Neural-network predictions for possibly hypothetical materials (not calculations):

Task: estimate the ML-r²SCAN+rVV10 result for amorphous germanium-arsenic-tellurium-sulfur (33 at.% Ge, 29 at.% As, 25 at.% Te and 13 at.% S) (remark: a learned potential made the glass).
Answer: average nearest-neighbor bond length 2.515 angstrom

Task: estimate the ML-r²SCAN+rVV10 result for amorphous C52H40P8 at 2.476 g/cm³ (remark: a learned potential made the glass).
Answer: average nearest-neighbor bond length 1.604 angstrom

Task: estimate the ML-r²SCAN+rVV10 result for a-Hf₁₉.₅La₉.₇Bi₆.₉O₆₃.₉ (remark: a learned potential made the glass).
Answer: average nearest-neighbor bond length 2.256 angstrom

Q: What does ML-r²SCAN+rVV10 give for amorphous Sb18Hf17Se65 (remark: a learned potential made the glass)?
A: The average nearest-neighbor bond length is 2.582 angstrom.

Task: estimate the ML-r²SCAN+rVV10 result for a-B₂₇.₇Si₈Al₆.₃O₄₀N₁₈ (remark: a learned potential made the glass).
Answer: average nearest-neighbor bond length 1.536 angstrom

Q: What does ML-r²SCAN+rVV10 give for a-Al₁₅.₈Hf₁₀.₄Zr₅.₈Si₄O₆₄ (remark: a learned potential made the glass)?
A: The average nearest-neighbor bond length is 1.958 angstrom.

Q: What does ML-r²SCAN+rVV10 give for a-Si₃₀.₈Pb₃.₈O₆₅.₄ (remark: a learned potential made the glass)?
A: The average nearest-neighbor bond length is 1.734 angstrom.

Task: estimate the ML-r²SCAN+rVV10 result for amorphous aluminum-silicon-carbon (7 at.% Al, 84 at.% Si and 9 at.% C, 2.435 g/cm3) (remark: a learned potential made the glass).
Answer: average nearest-neighbor bond length 2.275 angstrom

Q: What does ML-r²SCAN+rVV10 give for amorphous In85P11Ga4 oxide (remark: a learned potential made the glass)?
A: The average nearest-neighbor bond length is 2.103 angstrom.

Task: estimate the ML-r²SCAN+rVV10 result for a-Ta₂₁.₇Ge₆.₂Ti₁.₈O₇₀.₃ (remark: a learned potential made the glass).
Answer: average nearest-neighbor bond length 1.916 angstrom

Task: estimate the ML-r²SCAN+rVV10 result for a-In₃₁.₂Sn₇.₃O₆₁.₅ (remark: a learned potential made the glass).
Answer: average nearest-neighbor bond length 2.145 angstrom

Q: What does ML-r²SCAN+rVV10 give for amorphous Si59B27Sr14 oxynitride with 42% N (remark: a learned potential made the glass)?
A: The average nearest-neighbor bond length is 1.865 angstrom.

Q: What does ML-r²SCAN+rVV10 give for a-Si₂₅.₈La₄.₂Al₂.₈Sr₂.₅O₆₄.₇ (remark: a learned potential made the glass)?
A: The average nearest-neighbor bond length is 1.892 angstrom.

Q: What does ML-r²SCAN give for amorphous Fe65Ti16B11N8 (remark: a learned potential made the glass)?
A: The average nearest-neighbor bond length is 2.534 angstrom.

Task: estimate the ML-r²SCAN+rVV10 result for amorphous Ge89N11 at 2.838 g/cm³ (remark: a learned potential made the glass).
Answer: average nearest-neighbor bond length 2.275 angstrom

Q: What does ML-r²SCAN+rVV10 give for amorphous zirconium-carbon-nitrogen-hydrogen (27 at.% Zr, 15 at.% C, 8 at.% N and 50 at.% H, 2.296 g/cm3) (remark: a learned potential made the glass)?
A: The average nearest-neighbor bond length is 2.032 angstrom.

Task: estimate the ML-r²SCAN+rVV10 result for a-In₁₉.₄Si₁₁Ge₆.₂O₆₃.₄ (remark: a learned potential made the glass).
Answer: average nearest-neighbor bond length 1.970 angstrom

Task: estimate the ML-r²SCAN+rVV10 result for amorphous germanium-arsenic-selenium (23 at.% Ge, 9 at.% As and 68 at.% Se) (remark: a learned potential made the glass).
Answer: average nearest-neighbor bond length 2.389 angstrom

Q: What does ML-r²SCAN give for zirconium-copper-zinc-iron metallic glass (55 at.% Zr, 21 at.% Cu, 20 at.% Zn and 4 at.% Fe) (remark: a learned potential made the glass)?
A: The average nearest-neighbor bond length is 2.972 angstrom.

Q: What does ML-r²SCAN+rVV10 give for amorphous Si60B15C10H15 at 2.764 g/cm³ (remark: a learned potential made the glass)?
A: The average nearest-neighbor bond length is 2.101 angstrom.

Q: What does ML-r²SCAN give for amorphous iron-zirconium-boron-nitrogen (69 at.% Fe, 11 at.% Zr, 10 at.% B and 10 at.% N) (remark: a learned potential made the glass)?
A: The average nearest-neighbor bond length is 2.557 angstrom.

Task: estimate the ML-r²SCAN result for amorphous Ca87B10W3 (remark: a learned potential made the glass).
Answer: average nearest-neighbor bond length 3.571 angstrom

Q: What does ML-r²SCAN+rVV10 give for amorphous La36Ga20Te44 (remark: a learned potential made the glass)?
A: The average nearest-neighbor bond length is 2.901 angstrom.

Task: estimate the ML-r²SCAN+rVV10 result for a-BC:H (62 at.% B, 11 at.% C and 27 at.% H, 2.103 g/cm3) (remark: a learned potential made the glass).
Answer: average nearest-neighbor bond length 1.745 angstrom

Task: estimate the ML-r²SCAN+rVV10 result for a-Hf₁₅.₉La₇.₈Zr₇.₄Y₄.₂O₆₄.₇ (remark: a learned potential made the glass).
Answer: average nearest-neighbor bond length 2.228 angstrom

Q: What does ML-r²SCAN+rVV10 give for a-Nb₂₆.₅Ga₂.₉O₇₀.₆ (remark: a learned potential made the glass)?
A: The average nearest-neighbor bond length is 1.948 angstrom.

Q: What does ML-r²SCAN+rVV10 give for amorphous Ga19S57Se24 (remark: a learned potential made the glass)?
A: The average nearest-neighbor bond length is 2.258 angstrom.

Task: estimate the ML-r²SCAN+rVV10 result for a-Si₂₇.₃B₄.₈Sc₂.₄O₆₅.₅ (remark: a learned potential made the glass).
Answer: average nearest-neighbor bond length 1.620 angstrom

Q: What does ML-r²SCAN+rVV10 give for amorphous tantalum-germanium-selenium (33 at.% Ta, 25 at.% Ge and 42 at.% Se) (remark: a learned potential made the glass)?
A: The average nearest-neighbor bond length is 2.569 angstrom.

Q: What does ML-r²SCAN give for amorphous Cu25Zr26Y29Si20 (remark: a learned potential made the glass)?
A: The average nearest-neighbor bond length is 3.070 angstrom.

Q: What does ML-r²SCAN+rVV10 give for a-In₃₂.₃Mg₄.₈Sn₃.₂O₅₉.₇ (remark: a learned potential made the glass)?
A: The average nearest-neighbor bond length is 2.139 angstrom.

Task: estimate the ML-r²SCAN+rVV10 result for a-Bi₂₂.₁Ge₁₂.₄B₃O₆₂.₅ (remark: a learned potential made the glass).
Answer: average nearest-neighbor bond length 2.115 angstrom